Cu2 S4 Sn1 (space group Imma, No. 74) was studied in ML-DFT-r2SCAN, where its hyperbolic bandwidth equals 0.000 eV.

Within ML-r²SCAN+rVV10, Al2 Bi3 Cs3 (space group P21/m, No. 11) is found to have a F_vib including zero-point energy at 50 K of 16.7 meV atom⁻¹.

Within ML-DFT-r2SCAN, Ta2Mn9TePd6Rh2 (space group P-4m2) is found to have a CIELAB lightness L* of 78.2.

Within ML-DFT-r2SCAN, Gd2GaNi9Rh3O18 (space group R3m) is found to have a largest gap in the phonon spectrum of 12 cm^-1.

Within ML-r²SCAN+rVV10, NiAl(110) in contact with BaO(001) (rock salt type) (remark: this method failed a lab check) is found to have a W_adh (upper limit 2 × metal surface energy) of 0.96 J m⁻².

Within ML-DFT-r2SCAN, Co2 Ni1 Sr3 (space group P4/mmm, No. 123) is found to have a DOS at E_F of 0.506 per eV per atom.

Within ML-DFT-r2SCAN, Sc2 Sn9 Y1 (space group P4/mmm, No. 123) is found to have a θ_D of 172 K.

Na2HfSi2Ir3O14 (space group Pm) was studied in ML-DFT-r2SCAN, where its logarithmic volume derivative of the magnetic moment equals 0.82.

Mn1 Ni2 O6 Rh1 (space group P1, No. 1) was studied in ML-r²SCAN+U, where its elastic modulus c66 equals 97.6 GPa.

Within ML-DFT-r2SCAN, Cr3Ba2N (space group P41212) is found to have a DOS at E_F of 0.375 per eV per atom.

Within ML-r²SCAN shifted to the HSE06 gap, La3 Mn1 O6 (space group Cmc21, No. 36) is found to have a static refractive index n(0) of 2.04.

Within ML-r²SCAN+U, Fe3 Na4 O12 Ru1 (space group P4/mmm, No. 123) is found to have a bulk modulus of 152 GPa.

Within ML-DFT-r2SCAN, Fe1 Sc4 Zn3 (space group P4/mmm, No. 123) is found to have a mean-field estimate of the ordering temperature of 1022 K.

Within ML-r²SCAN+rVV10, CrAu7Bi (space group R3m) is found to have a CIELAB lightness L* of 82.6.

Ra4 Se3 (space group R-3m, No. 166) was studied in ML-r²SCAN+rVV10, where its ρλ equals 70 ×10⁻¹⁶ Ω m².

Within ML-DFT-r2SCAN, Co2 Fe9 In2 Th2 Ti6 (space group P-6m2, No. 187) is found to have an elastic modulus c33 of 188 GPa.

Mn1 Ru1 Sb1 (space group F-43m, No. 216) was studied in ML-DFT-r2SCAN, where its unscreened intraband plasma energy equals 4.06 eV.

F1 N1 O2 Zn4 (space group P21/m, No. 11) was studied in ML-DFT-r2SCAN, where its ⟨ω_ph⟩ equals 296 cm^-1.

Within ML-r²SCAN+U, Ba3 Ru1 S27 Sn6 Sr2 Ta6 (space group I-4, No. 82) is found to have an energy distance to the next-lowest conduction band with the same spin orientation of 0.02 eV.

Within ML-r²SCAN+U, Ga2 O6 Pb3 (space group I4/mmm, No. 139) is found to have an elastic modulus c12 of 116 GPa.

Within ML-DFT-r2SCAN, Au1 Ga1 N12 (space group C2/c, No. 15) is found to have a density of states effective mass of holes of 7.6 mₑ.

BaCo2Ge2 (space group Fddd) was studied in ML-DFT-r2SCAN, where its ε″ (interband, 0.75 eV) equals 31.7.

Si on B's site in Au3BO4 (space group C2) was studied in ML-r²SCAN with HSE06 band edges (remark: further charges may be stable), where its (0/-1) acceptor level below the conduction band equals 0.33 eV.

Within ML-DFT-r2SCAN, Ag1 Ni1 Pt2 (space group R-3m, No. 166) is found to have a reflectivity (450 nm) of 58.9 %.